In0.375Ga0.625As0.3125P0.6875/Ge interface, (001) orientation, at the in-plane lattice constant of Si0.25Ge0.75 by ML-HSE06 + SOC (remark: this method failed a lab check) → VBO (In0.375Ga0.625As0.3125P0.6875 relative to Ge) -0.78 eV
In0.3125Al0.6875As/Hg0.25Mg0.75Se interface, (001) orientation, at the in-plane lattice constant of GaAs0.125Sb0.875 by ML-HSE06 + SOC (remark: this method failed a lab check) → VBO (In0.3125Al0.6875As relative to Hg0.25Mg0.75Se) 1.00 eV
In0.375Ga0.625As0.875P0.125/In0.1875Al0.8125As0.1875Sb0.8125 interface, (001) orientation, at the in-plane lattice constant of In0.9375Ga0.0625P by ML-HSE06 + SOC (remark: this method failed a lab check) → VBO (In0.375Ga0.625As0.875P0.125 relative to In0.1875Al0.8125As0.1875Sb0.8125) -0.46 eV
Si0.65625Ge0.34375/Si0.96875Ge0.03125 interface, (001) orientation, at the in-plane lattice constant of ZnSe by ML-HSE06 + SOC (remark: this method failed a lab check) → VBO (Si0.65625Ge0.34375 relative to Si0.96875Ge0.03125) 0.17 eV